Approximate values from a learned model for known or invented materials (not first-principles results).

- AgSbS2 (space group Pnma): ML-r²SCANh (remark: without LO-TO splitting) maximum zone-center phonon frequency (no LO-TO splitting) 351 cm-1
- monoclinic NiSc16O32 (space group P2/m): ML-r²SCAN (remark: without LO-TO splitting) maximum zone-center phonon frequency (no LO-TO splitting) 855 cm-1
- Ba2CoInO5 (space group Imma): ML-r²SCAN+U (remark: without LO-TO splitting) maximum zone-center phonon frequency (no LO-TO splitting) 724 cm-1
- monoclinic Mn3C4S6N2O6 (space group Cc): ML-r²SCAN+rVV10 (remark: without LO-TO splitting) maximum zone-center phonon frequency (no LO-TO splitting) 2127 cm-1
- Y8GeP3Te3 (space group R-3m): ML-r²SCAN+rVV10 (remark: without LO-TO splitting) maximum zone-center phonon frequency (no LO-TO splitting) 282 cm-1
- monoclinic KLiAs2O8 (space group C2/m): ML-r²SCAN+rVV10 (remark: without LO-TO splitting) maximum zone-center phonon frequency (no LO-TO splitting) 1061 cm-1
- hexagonal Ti6BSe2 (space group P-62m): ML-r²SCAN (remark: without LO-TO splitting) maximum zone-center phonon frequency (no LO-TO splitting) 493 cm-1
- orthorhombic Ca2Cd2SiSn (space group I222): ML-r²SCAN+rVV10 (remark: without LO-TO splitting) maximum zone-center phonon frequency (no LO-TO splitting) 265 cm-1
- rhombohedral NaGdSe2 (space group R-3m): ML-r²SCAN+rVV10 (remark: without LO-TO splitting) maximum zone-center phonon frequency (no LO-TO splitting) 191 cm-1
- orthorhombic RbB5O6(OH)4·2H2O (space group Aea2): ML-r²SCAN+rVV10 (remark: without LO-TO splitting) maximum zone-center phonon frequency (no LO-TO splitting) 3592 cm-1
- tetragonal BeGe2B2O8 (space group I41/acd): ML-r²SCAN (remark: without LO-TO splitting) maximum zone-center phonon frequency (no LO-TO splitting) 1146 cm-1
- cubic C4H12N2Se2Mg (space group P-43n): ML-r²SCAN+rVV10 (remark: without LO-TO splitting) maximum zone-center phonon frequency (no LO-TO splitting) 3396 cm-1
- triclinic CeHf7O16 (space group P-1): ML-r²SCAN (remark: without LO-TO splitting) maximum zone-center phonon frequency (no LO-TO splitting) 758 cm-1
- Sr2LaRuO6 (space group P21/c): ML-r²SCAN (remark: without LO-TO splitting) maximum zone-center phonon frequency (no LO-TO splitting) 714 cm-1
- rhombohedral MgC2S2O6F6 (space group R-3): ML-r²SCAN+rVV10 (remark: without LO-TO splitting) maximum zone-center phonon frequency (no LO-TO splitting) 1274 cm-1
- triclinic Ba3CdTa2O9 (space group P-1): ML-PBEsol+U (remark: without LO-TO splitting) maximum zone-center phonon frequency (no LO-TO splitting) 826 cm-1
- rhombohedral LaNi3AlTi3O12 (space group R-3): ML-HSE06 (remark: without LO-TO splitting) maximum zone-center phonon frequency (no LO-TO splitting) 807 cm-1
- Na10B14O25Cl2 (space group F23): ML-r²SCAN (remark: without LO-TO splitting) maximum zone-center phonon frequency (no LO-TO splitting) 1401 cm-1
- orthorhombic BaSrCa2Co12Si11 (space group Fmmm): ML-r²SCAN (remark: without LO-TO splitting) maximum zone-center phonon frequency (no LO-TO splitting) 474 cm-1
- rhombohedral LiCa6GaTe3S4 (space group R-3m): ML-r²SCAN (remark: without LO-TO splitting) maximum zone-center phonon frequency (no LO-TO splitting) 311 cm-1
- SnGeSe2 (space group P213): ML-r²SCANh (remark: without LO-TO splitting) maximum zone-center phonon frequency (no LO-TO splitting) 221 cm-1
- Ag2Ga2TeS3 (space group C2): ML-r²SCAN (remark: without LO-TO splitting) maximum zone-center phonon frequency (no LO-TO splitting) 341 cm-1
- trigonal SrWBiO6 (space group P-31c): ML-r²SCAN (remark: without LO-TO splitting) maximum zone-center phonon frequency (no LO-TO splitting) 715 cm-1
- orthorhombic LiPd2Cu5 (space group Pbam): ML-r²SCAN (remark: without LO-TO splitting) maximum zone-center phonon frequency (no LO-TO splitting) 320 cm-1
- tetragonal ZnBe4(CN2)5 (space group I-4): ML-r²SCANh (remark: without LO-TO splitting) maximum zone-center phonon frequency (no LO-TO splitting) 2178 cm-1
- triclinic MgAg2TiSe3O (space group P1): ML-r²SCAN+rVV10 (remark: without LO-TO splitting) maximum zone-center phonon frequency (no LO-TO splitting) 623 cm-1
- orthorhombic Cs2ZnH4 (space group Pnma): ML-r²SCAN (remark: without LO-TO splitting) maximum zone-center phonon frequency (no LO-TO splitting) 1571 cm-1
- Mo5CuSb2 (space group I4/mcm): ML-r²SCAN (remark: without LO-TO splitting) maximum zone-center phonon frequency (no LO-TO splitting) 288 cm-1
- CaMg2WN4 (space group Pmn21): ML-r²SCAN (remark: without LO-TO splitting) maximum zone-center phonon frequency (no LO-TO splitting) 914 cm-1
- cubic Na2WO4 (space group Fd-3m): ML-r²SCAN (remark: without LO-TO splitting) maximum zone-center phonon frequency (no LO-TO splitting) 944 cm-1
- rhombohedral BaAl5InSe10 (space group R-3m): ML-r²SCAN+rVV10 (remark: without LO-TO splitting) maximum zone-center phonon frequency (no LO-TO splitting) 464 cm-1
- monoclinic AlSi2BiPSe10 (space group P21): ML-r²SCAN+rVV10 (remark: without LO-TO splitting) maximum zone-center phonon frequency (no LO-TO splitting) 537 cm-1